Approximate values from a learned model for known or invented materials

crystal & symmetry & system & theory & defect formation energy [eV] \\
\hline
Ti3CoPt & P21/m & neutral Ti vacancy, Ti-rich & ML-DFT-r2SCAN & 1.94 \\
monoclinic KGaP₄O₁₂ & C2/m, no. 12 & neutral O monovacancy, O-rich & ML-DFT-r2SCAN & 3.86 \\
K-Ir-Sn compound K$_2$Ir$_2$Sn & C2/c & neutral tin-site vacancy, Sn-rich & ML-r²SCAN+rVV10 & 3.05 \\
In$_2$S$_5$ (indium sulfide) & Cc & neutral sulfur-site vacancy, S-rich & ML-r²SCAN+rVV10 & 0.36 \\
perovskite LaTmO$_3$ & - & neutral thulium-site vacancy, Tm-rich & ML-DFT-r2SCAN & 13.83 \\
Zr$_8$Bi$_2$S (zirconium bismuth sulfide) & C2/m & neutral sulfur-site vacancy, S-rich & ML-DFT-r2SCAN & 4.39 \\
RbAs$_4$SeCl$_3$O$_9$ & P312 & neutral rubidium-site vacancy, Rb-rich & ML-DFT-r2SCAN & 5.27 \\
Sc$_7$Ga(VO$_4$)$_8$ & I-42m & neutral oxygen-site vacancy, O-rich & ML-DFT-r2SCAN & 4.08 \\
Y-Sc-Ga compound YScGa & P-62m & neutral gallium-site vacancy, Ga-rich & ML-DFT-r2SCAN & 2.76 \\
Ni$_2$ZrSb (nickel zirconium antimonide) & P6$_3$/mmc & neutral antimony-site vacancy, Sb-rich & ML-DFT-r2SCAN & 3.30 \\
AgCa$_2$BiO$_4$ (silver calcium bismuth oxide) & I-42m & neutral oxygen-site vacancy, O-rich & ML-DFT-r2SCAN & 3.23 \\
SrNiZnGe2 & I-4m2 & neutral Sr vacancy, Sr-rich & ML-DFT-r2SCAN & 3.67 \\
Eu$_2$Re$_2$O$_7$ (europium rhenium oxide) & Fd-3m & neutral oxygen-site vacancy, O-rich & ML-DFT-r2SCAN & 4.46 \\
Ir$_{19}$Ag$_{18}$Si$_{24}$ (iridium silver silicide) & I4/mmm & neutral iridium-site vacancy, Ir-rich & ML-DFT-r2SCAN & 0.47 \\
SrTaN$_2$ (strontium tantalum nitride) & P2$_1$/m & neutral tantalum-site vacancy, Ta-rich & ML-DFT-PBEsol & 2.56 \\
Gd$_2$O$_3$ (gadolinium oxide) & C2/m & neutral oxygen-site vacancy, O-rich & ML-DFT-r2SCAN & 6.65 \\
Bi$_{24}$NbSb$_7$Te$_{48}$ & P1 & neutral tellurium-site vacancy, Te-rich & ML-r²SCAN+rVV10 & 1.22 \\
ScF3 & Cmcm & neutral Sc vacancy, Sc-rich & ML-DFT-r2SCAN & 16.49 \\
PdPtSi$_2$ (palladium platinum silicide) & P2$_1$/m & neutral silicon-site vacancy, Si-rich & ML-DFT-r2SCAN & 0.76 \\
FrI6S9 & C2/m & neutral Fr vacancy, Fr-rich & ML-r²SCAN+rVV10 & 4.01 \\
Nb-Ni-Sn-Rh compound Nb$_6$NiSn$_{23}$Rh$_{15}$ & Cm & neutral nickel-site vacancy, Ni-rich & ML-DFT-r2SCAN & 0.97 \\
Dy(SeO$_3$)F & Pnma & neutral oxygen-site vacancy, O-rich & ML-DFT-r2SCAN & 3.18 \\
Y & Fm-3m & neutral yttrium vacancy, Y-rich & ML-DFT-r2SCAN & 1.74 \\
Na6GaGe2 & R-3m & neutral Ge vacancy, Ge-rich & ML-DFT-r2SCAN & 1.33 \\
Zn15Si5Ni8Rh12 & Cmcm & neutral Rh vacancy, Rh-rich & ML-DFT-r2SCAN & 0.85 \\
La-Fe-Al compound LaFe$_2$Al & P6$_3$/mmc & neutral lanthanum-site vacancy, La-rich & ML-DFT-r2SCAN & 2.99 \\
Sm-Rh-Ga compound Sm$_2$Rh$_3$Ga$_9$ & Cmcm & neutral gallium-site vacancy, Ga-rich & ML-DFT-r2SCAN & 1.77 \\
Ba$_{11}$Sc$_6$O$_3$ (barium scandium oxide) & I4/mcm & neutral oxygen-site vacancy, O-rich & ML-DFT-r2SCAN & 6.36 \\
ZrTi$_2$Si (zirconium titanium silicide) & P4/mmm & neutral zirconium-site vacancy, Zr-rich & ML-DFT-r2SCAN & 2.32 \\
LiGaN & P-3m1 & neutral N vacancy, N-rich & ML-DFT-r2SCAN & 3.13 \\
Ta-V-Fe compound Ta$_2$VFe$_3$ & R-3m & neutral tantalum-site vacancy, Ta-rich & ML-DFT-r2SCAN & 3.52 \\
Sr$_3$Cr$_2$O$_8$ (strontium chromium oxide) & C2 & neutral chromium-site vacancy, Cr-rich & ML-r²SCAN+U & 8.19 \\